Estimates for ideal, clean interfaces

Si (111)/AgScO2 (0001) interface; ML-predicted r2SCAN+rVV10; work of separation: 1.93 J/m^2
P21/m Nb2Se3(10-1) on Fm-3m CeO2(111); ML-predicted r2SCAN+rVV10 (remark: this method failed a lab check: work of separation); work of separation: 0.64 J/m^2
LaRh2 (100)/YbIn (110) interface; ML-predicted r2SCAN+rVV10; work of separation: 2.64 J/m^2
ZrS (001)/YbIn (100) interface; ML-predicted r2SCAN+rVV10; work of separation: 1.42 J/m^2
Fm-3m LaMg3(100) on Fm-3m Pd(110); ML-predicted r2SCAN+rVV10; work of separation: 4.38 J/m^2
Ag2F (10-10)/Ta2B (001) interface; ML-predicted r2SCAN+rVV10; work of separation: 3.43 J/m^2
Nb3Si (100)/KCl (100) interface; ML-predicted r2SCAN+rVV10 (remark: this method failed a lab check: work of separation); work of separation: 0.66 J/m^2
PtIn2 (111)/bcc W (110) interface; ML-predicted r2SCAN+rVV10; work of separation: 2.79 J/m^2
Fm-3m SrS(100) on I4/mmm PbF4(001); ML-predicted r2SCAN+rVV10; work of separation: 1.05 J/m^2
Sr3SiO (100)/InGaAs2 (100) [zincblende (110)] interface; ML-predicted r2SCAN+rVV10; work of separation: 0.99 J/m^2
Pm-3m FeNi3(111) on I4/mcm Mo5Ge3(110); ML-predicted r2SCAN+rVV10; work of separation: 3.93 J/m^2
Ag3PS4 (010)/Er2O2Se (0001) interface; ML-predicted r2SCAN+rVV10; work of separation: 0.62 J/m^2
Sc3InN (100)/Cu (100) interface; ML-predicted r2SCAN+rVV10; work of separation: 2.74 J/m^2
RuB2 (001)/LiBr (100) interface; ML-predicted r2SCAN+rVV10 (remark: this method failed a lab check: work of separation); work of separation: 0.97 J/m^2
K3Bi (0001)/FeSi (100) interface; ML-predicted r2SCAN+rVV10; work of separation: 0.86 J/m^2
Pnma SrHfO3(001) on I4/mmm Bi2O2Se(103); ML-predicted r2SCAN+rVV10; work of separation: 1.31 J/m^2